A fitted model's guesses (not simulated directly)

Compound	Space group	Functional	Remark	Estimated band gap [eV]
AlZnInSe4	C2/m	ML-HSE06	-	1.7
SrGa2N2	P21/c	ML-GW (G₀W₀@r2SCAN)	-	2.8
BaCdAg4Ge2Se2S6	Cc	ML-HSE06	-	1.7
Pa3GaC2	P63/mmc	ML-HSE06	-	0.0
Pb2Cu7(BO4)6	P-1	ML-HSE06	-	0.9
Ca2PtO4	Pbam	ML-HSE06	-	2.8
CsSnInCl6	P312	ML-HSE06	-	3.7
Cd4Al6PoO12	I-43m	ML-HSE06	-	3.2
BaRa2ZnSb2O9	P21	ML-HSE06	-	3.1
Sn(SH)Br	C2/m	ML-HSE06	-	2.4
MgHgZn2Se4	I-42m	ML-HSEsol	-	2.0
Si14H11KO4	C2/c	ML-HSE06	-	2.9
Ca3HoNa2	Pnma	ML-HSE06	4f levels left out	0.0
LiAl6Ge6SbMo2O29	P-1	ML-HSE06	-	2.6
SrAs2O4	C2/m	ML-HSE06	-	4.8
Be3SiO5	P-1	ML-G0W0 with spin-orbit coupling	-	9.7
C6H4AgN3O3	P-1	ML-HSE06	-	3.3
Th3Ga3Bi3Te7	P1	ML-HSE06	-	0.3
Fr4LiPuMo2Cl17	R3	ML-HSE06	-	1.3
CdGe8Se2	P-3m1	ML-HSE06	-	0.4
Sr2Mg2ZnIn7	P3m1	ML-HSE06	-	0.0
Gd4Ge3O12	P1	ML-HSE06	-	5.4
Na5BiSi2O8	C2	ML-HSE06	-	4.4
C16H10BrNO2	P-1	ML-HSE06	-	3.1
SbS3	P1	ML-G0W0 with spin-orbit coupling	-	2.4
PrAsO4	I-4	ML-HSE06	4f levels left out	6.3
C21H14O2S	P2221	ML-HSE06	-	3.1
CaRh4In	F-43m	ML-HSE06	-	0.0
bischofite (MgCl2·6H2O)	-	ML-HSE06	-	6.6
BeInVO4	P4122	ML-HSE06	-	2.7
BeReN3	C2/m	ML-DD-r2SCANH	-	1.9
Ga16Al15Ge2As31	R3m	ML-G0W0 with spin-orbit coupling	-	1.0